Estimates, from a fitted model

Columns: ML-estimated low-frequency dielectric constant; ML-estimated thermal conductivity [W/(m K)]; ML-estimated band-gap energy [electron volts]; ML-estimated formation enthalpy [eV/atom]
Sn0.8Ir0.2O2, 13 21.7 2.6 -1.72
K4Mn2PdSe6, 10 1.02 1.2 -1.00
trigonal Sr5Sb2Nb2O15 (P-3m1), 26 1.50 3.8 -2.85
AgSn2As3O12, 9 4.20 3.3 -1.51
K2MnRuO4, 10 2.98 1.2 -1.69
Na3La0.06Ce0.94Bi2, 23 1.11 0.23 -0.68
CdZrTa2O8, 28 2.29 4.3 -3.01
CaGdGaO4, 14 3.61 5.1 -3.17
Ba3Pt2O7, 14 2.04 1.9 -1.97
I23 Mn(Fe3O5)4, 22 7.1 2.1 -1.72
LiBrO3, 6.6 1.43 5.7 -0.74
LiRePb2O6, 45 1.29 2.4 -1.62
Ba1.88Pb0.12DyNbCe0.018O6.04, 50 2.21 3.5 -3.35
La2Hf0.1Zr1.9O7, 28 1.78 4.9 -3.87
SrSn5O11, 13 4.99 4.0 -2.14
K3SbS2O2, 7.6 1.08 3.0 -1.46
Hg4Sb2O9, 12 2.83 2.6 -1.03
La0.48Y1.52O3, 15 4.45 5.5 -3.89
NiOsF6, 4.9 2.93 2.0 -1.93
Ge2Br7, 5.0 0.94 4.0 -0.74
Li2BaTa2O7, 41 2.00 3.8 -3.03
SrTi(GeO3)3, 13 1.99 3.9 -2.45
Te0.995S0.005, 38 1.88 0.37 -0.02
MgSnH6O6, 8 2.22 5.2 -1.54
cubic Al2Mn2O7 (Fd-3m), 14 7.3 2.2 -2.56
La2LiClS3, 16 1.30 3.2 -2.35
Ce2MnNiO6, 21 3.07 1.3 -2.87
Nd2MgGe4Bi6O21, 32 1.18 3.4 -1.99
LiTi2BiO6, 78 1.75 3.3 -2.65
Na2Ca2S3O12, 7.3 1.84 7.5 -2.29
Cs0.5Rb0.5I, 5.8 0.92 5.8 -1.77
CdI, 15 0.74 2.5 -0.51